Calculated results with some random noise added

Formula	Symmetry	System	Method	Remark	Result
ZrSiO4	I41/amd	chromium interstitial migration, zircon-type, q=+3, unpaired electrons: 3	approximate DFT-r2SCAN	-	migration energy along [0 0 1] 1.53 eV
ZnSe	F-43m	silicon interstitial migration, zinc-blende, q=0	approximate DFT-HSE06	-	3D migration barrier 0.52 eV
GeO2	P42/mnm	vacancy-mediated strontium diffusion on the germanium sublattice, rutile, q=-6	approximate DFT-r2SCAN	The guest and the vacancy have formal charges of one sign, so they may repel, and be kept together only by the definition	migration energy along [1 1 0] 2.27 eV
HfO2	P21/c	tungsten interstitial migration, monoclinic, q=+2	approximate DFT-HSE06	The program warned of excitonic_instability at the lowest form or on the highest hop, so an electronic state may not be the lowest; At the highest saddle the closed shell isn't the lowest electronic state; If the spin changes on the way, to 2 unpaired electrons, the barrier in r2SCAN could be as low as 2.65 eV; If the spin changes on the way, to 2 unpaired electrons, the barrier in HSE06 could be as low as 2.78 eV	migration energy along [1 0 1] 3.45 eV
BN	P63/mmc	Mg migration by the interstitial mechanism, hexagonal, charge +2	approximate DFT-r2SCAN	-	migration energy barrier E_m parallel to the (0 0 1) plane 0.71 eV
ZnS	F-43m	ruthenium interstitial migration, zinc-blende, q=+2	approximate DFT-r2SCAN	If the spin changes on the way, to 2 unpaired electrons, the barrier in r2SCAN in the smaller cell could be as low as 1.80 eV; If the spin changes on the way, to 4 unpaired electrons, the barrier in r2SCAN could be as low as 1.71 eV; If the spin changes on the way, to 4 unpaired electrons, the barrier in HSE06 could be as low as 1.87 eV	3D migration barrier 1.86 eV
In2O3	Ia-3	cobalt interstitial migration, bixbyite, q=+2, unpaired electrons: 3	approximate DFT-HSE06	-	3D migration barrier 1.13 eV
GaAs	F-43m	vacancy-mediated magnesium diffusion on the gallium sublattice, zinc-blende, q=-4	approximate DFT-r2SCAN	The guest and the vacancy have formal charges of one sign, so they may repel, and be kept together only by the definition; In r2SCAN a form with the empty site further from the guest, or the host further rearranged, lies up to 0.2 eV below the lowest compact form; The r2SCAN search in 216 sites also met a path whose top is at only about 1.8 eV	3D migration barrier 1.99 eV
HfZrO4	Pc	titanium interstitial migration, ordered ferroelectric, q=+2, unpaired electrons: 2	approximate DFT-r2SCAN	r2SCAN's barrier changed by +0.37 eV from the smaller supercell to the larger, so it may not be converged in the cell's size; If the spin changes on the way, to 0 unpaired electrons, the barrier in r2SCAN could be as low as 2.49 eV; If the spin changes on the way, to 0 unpaired electrons, the barrier in HSE06 could be as low as 2.69 eV	migration energy along [1 0 0] 2.89 eV
Y2O3	Ia-3	Na migration by the interstitial mechanism, bixbyite, charge +1	approximate DFT-r2SCAN	-	3D migration barrier 0.99 eV
TaN	P-6m2	carbon interstitial migration, WC-type	approximate DFT-r2SCAN	-	3D migration barrier 2.48 eV
CaF2	Fm-3m	chromium interstitial migration, fluorite-type, q=+3, unpaired electrons: 3	approximate DFT-r2SCAN	-	3D migration barrier 2.34 eV
GaN	P63mc	vacancy-mediated lanthanum diffusion on the gallium sublattice, wurtzite, q=-3	approximate DFT-HSE06	-	migration energy barrier E_m parallel to the (0 0 1) plane 2.8 eV
Sc2O3	Ia-3	nitrogen interstitial migration, bixbyite, q=+3	approximate DFT-r2SCAN	-	3D migration barrier 1.02 eV
SiO2	P3221	Ga migration by the interstitial mechanism, α-quartz, charge +3	approximate DFT-r2SCAN	-	migration energy along [0 0 1] 0.55 eV
C	Fd-3m	O migration by the interstitial mechanism, diamond-cubic, charge 0	approximate DFT-r2SCAN	-	3D migration barrier 3.27 eV
Al2O3	C2/m	zinc interstitial migration, θ-phase, q=+2	approximate DFT-r2SCAN	-	migration energy along [0 1 0] 0.37 eV
SiC	P63mc	lanthanum interstitial migration, 4H, q=+3	approximate DFT-HSE06	-	migration energy barrier E_m parallel to the (0 0 1) plane 2.57 eV
SrTiO3	I4/mcm	sulfur interstitial migration, tetragonal, q=0	approximate DFT-r2SCAN	-	3D migration barrier 0.89 eV
ZrO2	P21/c	Pt migration by the interstitial mechanism, monoclinic, charge 0	approximate DFT-r2SCAN	The lowest form's or the saddle's largest moves, in the smaller cell and then in HSE06, add up to over 0.8 Å, so HSE06's value is less sure	migration energy barrier E_m parallel to the (1 0 0) plane 2.09 eV
Ir	Fm-3m	Ta migration by the vacancy mechanism, fcc, on Ir's site, paired with a vacancy of Ir	approximate DFT-r2SCAN	-	3D migration barrier 2.65 eV
LaAlO3	R-3c	platinum interstitial migration, rhombohedral, q=0	approximate DFT-r2SCAN	-	3D migration barrier 0.85 eV